# Approximate values from a learned model for known or invented materials

We ran ML-DFT-r2SCAN on ZnNa₃H₅ (space group I4/mcm) and found that its static εr is 9.7.
We ran ML-HSEsol on LiZrAgAs2 (space group P3m1) and found that its static εr is 47.7.
We ran ML-HSEsol on CdBa₂O₂Br₂ (space group C2/m) and found that its static εr is 11.6.
When TaK₃O₄ (space group P6₃mc) is calculated with ML-PBE0, the static εr is 5.70.
We ran ML-DFT-r2SCAN on Mg₃CaC₄N₈ (space group P2₁/c) and found that its static εr is 9.1.
We ran ML-r2SCAN+rVV10 on PdRb₂As₂ (space group Cmcm) and found that its static εr is 11.0.
We ran ML-DFT-r2SCAN on RhCuCa₃O₆ (space group C2/c) and found that its static εr is 15.9.
When AlZn₂AgSe₄ (space group I4̄2m) is calculated with ML-r2SCANh, the static εr is 8.8.
When HfNa₁₀CsSb₅ (space group Cmm2) is calculated with ML-r2SCAN+rVV10 and HSE06, the static εr is 11.4.
When VNb₂Sb₃O₁₅ (space group Pm) is calculated with ML-DFT-r2SCAN, the static εr is 23.1.
When Be₂Ac₂SiO₇ (space group P4̄2₁m) is calculated with ML-DFT-r2SCAN, the static εr is 11.6.
We ran ML-DFT-r2SCAN on Bi₂Pd₂O₇ (space group C2/c) and found that its static εr is 33.0.
When GaAcCsSi₄C₄N₁₃ (space group C2) is calculated with ML-DFT-r2SCAN, the static εr is 8.3.
We ran ML-r2SCAN and r2SCAN+rVV10 on P₂Se₃O₁₁ (space group P1̄) and found that its static εr is 10.5.
When N₂H₈MnF₆ (space group P6₃mc) is calculated with ML-r2SCAN+U and HSE06, the static εr is 5.72.
We ran ML-r2SCAN and r2SCAN+rVV10 on Ca₃BaSe₄ (space group P4/mmm) and found that its static εr is 12.8.